Properties predicted by machine learning (not first-principles results):

Task: estimate the ML-DFT-r2SCAN result for Sn dissolved in W at 500 K.
Answer: intergranular segregation free energy -1.55 eV

Q: What does ML-DFT-r2SCAN give for Ca dissolved in Cu at 750 K?
A: The intergranular segregation free energy is -1.34 eV.

Task: estimate the ML-DFT-r2SCAN result for In in Co at 550 K.
Answer: intergranular segregation free energy -0.68 eV

Q: What does ML-DFT-r2SCAN give for V dissolved in Al at 600 K?
A: The intergranular segregation free energy is -0.22 eV.

Q: What does ML-DFT-r2SCAN give for As dissolved in Cu at 450 K?
A: The intergranular segregation free energy is -0.63 eV.

Task: estimate the ML-DFT-r2SCAN result for Li dissolved in Al at 800 K.
Answer: intergranular segregation free energy -0.21 eV

Q: What does ML-DFT-r2SCAN give for Si dissolved in Pd at 550 K?
A: The intergranular segregation free energy is -0.94 eV.

Task: estimate the ML-DFT-r2SCAN result for O in hcp Co at 850 K.
Answer: intergranular segregation free energy -0.85 eV